Surrogate-model predictions

Formula, Space group, System, Functional, Migration barrier [eV]
LaAlO3, R-3c, "Au migration by the interstitial mechanism, rhombohedral, charge +3", estimated r2SCAN, 2.2
GaN, P63mc, "Fe migration by the vacancy mechanism, wurtzite, on Ga's site, paired with a vacancy of Ga, charge -1", ML-predicted r2SCAN, 2.5
SiC, F-43m, "W migration by the vacancy mechanism, 3C, on C's site, paired with a vacancy of C, charge -2", estimated HSE06, 4.5
aluminum arsenide (AlAs), -, "Mo_i migration, q = +2", ML-estimated r2SCAN, 1.36
In2O3, Ia-3, "Na migration by the vacancy mechanism, bixbyite, on In's site, paired with a vacancy of In, charge -5", ML-predicted r2SCAN, 1.95
MgO, Fm-3m, "Ge migration by the interstitial mechanism, rock-salt, charge +4", ML-r2SCAN, 2.39
ZrO2, P42/nmc, "Ca migration by the vacancy mechanism, tetragonal, on Zr's site, paired with a vacancy of Zr, charge -6", ML-r2SCAN, 2.96
beryllium oxide (BeO), "P63mc, no. 186", "vacancy-assisted diffusion of substitutional P on Be sites, wurtzite, q = +1", surrogate HSE06, 3.02
aluminum oxide (Al2O3), "C2/m, no. 12", "Sb_i migration, θ-phase, q = 0", ML-HSE06, 0.27
zinc oxide (ZnO), -, "B_i migration, q = +1", ML-estimated r2SCAN, 1.08
zinc selenide (ZnSe), -, "Fe_i migration, q = 0", surrogate r2SCAN, 0.61
yttria (Y2O3), "Ia-3, no. 206", "Cl_i migration, bixbyite, q = -1", estimated r2SCAN, 1.64
cadmium telluride (CdTe), -, "Co_i migration, q = +3", ML-r2SCAN, 0.81
GaAs, F-43m, "Pd migration by the interstitial mechanism, zinc-blende, charge +1", surrogate HSE06, 0.28
rhodium metal (Rh), -, vacancy-assisted diffusion of substitutional Li on Rh sites, estimated r2SCAN, 1.48
boron nitride (BN), "P63/mmc, no. 194", "Ru_i migration, hexagonal, q = 0", ML-r2SCAN, 0.35
hafnia (HfO2), "Pca21, no. 29", "N_i migration, polar orthorhombic, q = -1", surrogate r2SCAN, 0.86
carbon (C), "Fd-3m, no. 227", "vacancy-assisted diffusion of substitutional Te on C sites, diamond-cubic, q = -2", ML-r2SCAN, 9.95
Co, P63/mmc, "Si migration by the vacancy mechanism, hcp, on Co's site, paired with a vacancy of Co", ML-predicted r2SCAN, 0.8
YAG (Y3Al5O12), "Ia-3d, no. 230", "vacancy-assisted diffusion of substitutional C on O sites, garnet, q = 0", ML-r2SCAN, 1.85
ordered Si0.5Ge0.5, "F-43m, no. 216", "Cr_i migration, ordered zinc-blende, q = +3", ML-r2SCAN, 1.3
nickel monosilicide (NiSi), "Pnma, no. 62", "vacancy-assisted diffusion of substitutional O on Ni sites, orthorhombic", estimated r2SCAN, 2.28
nickel disilicide (NiSi2), "Fm-3m, no. 225", "vacancy-assisted diffusion of substitutional Be on Ni sites, fluorite-type", surrogate r2SCAN, 3.06
tantalum carbide (TaC), "Fm-3m, no. 225", "vacancy-assisted diffusion of substitutional Mg on Ta sites, rock-salt", surrogate r2SCAN, 4.5